compound	symmetry	system	theory	remark	result
Sn4AgS2Se	P2/m	-	ML-r2SCAN+rVV10	-	bulk modulus 62 GPa
Mg3Sb2(10-11)/SrTe(100) stack	-	-	ML-r2SCAN+rVV10	this method failed a lab check	work of separation 0.60 J/m²
Rh	-	dilute solid solution of tin	ML-DFT (r2SCAN)	-	solution energy relative to the elemental solute -0.70 eV
Ca8La4Po3Te3Se8	P-3m1	temperature: 300	ML-r2SCAN+rVV10	-	isotropic average of the lattice thermal conductivity tensor at room temperature without isotopic disorder (phonon Boltzmann equation, r2SCAN meta-GGA) 3.21 W/mK
a-As9Sb53Te18Se20	-	-	ML-r2SCAN with HSE06's shift	a learned potential made the glass; this method failed a lab check	predicted band gap energy by the Tauc method 0.46 eV
largely disordered HfPb gate on amorphous Al2O3	-	-	ML-DFT (r2SCAN)	a learned potential made the glass	unrelaxed work of adhesion 1.49 J/m²
1L-WS2 in contact with ZrSiSe	-	-	ML-r2SCAN+rVV10 with HSE06 band edges	this method failed a lab check	Schottky barrier height for electrons 1.16 eV
Ca(111) coating on Mg-terminated KMgF3(001)	-	-	ML-r2SCAN+rVV10 with HSE06 band edges	-	Schottky barrier height for electrons 2.09 eV
Cu2HgGeS4	Pmn21	evaluated at temperature T = 300 K	ML-DFT (r2SCAN)	-	lattice thermal conductivity κ_l in the absence of isotopic disorder 1.71 W/mK
Ru	P63/mmc	dilute solid solution of tantalum	ML-DFT (r2SCAN)	-	solution energy relative to the elemental solute -0.71 eV
LiMg2AlSe4	I-42m	Al vacancy	ML-r2SCAN+rVV10 with HSE06 band edges	further charges may be stable	(+/0) donor level above the valence band 1.34 eV
a-GeO1.128N0.581	-	-	ML-r2SCAN+rVV10	a learned potential made the glass	volumetric mass density 4.33 g/cc
In0.0625Al0.9375As0.6875P0.3125/Zn0.75Mg0.25S0.75Te0.25 interface, coherently strained to (001)-oriented GaAs	-	-	ML-HSE06 with spin–orbit coupling	this method failed a lab check	valence band offset E_v(In0.0625Al0.9375As0.6875P0.3125) − E_v(Zn0.75Mg0.25S0.75Te0.25) 0.35 eV
HfB4	Pnma	-	ML-r2SCAN+rVV10, quasi-harmonic to first order	-	r²SCAN orientation-averaged coefficient of linear thermal expansion at room temperature 5.5 ×10⁻⁶ K⁻¹
GaGeSe3	P-31m	-	ML-r2SCAN+rVV10	-	hole effective mass m_h* 0.85 mₑ
KNaNb2O6	P-1	-	ML-hybrid DFT (HSE06)	-	predicted band-gap energy 4.94 eV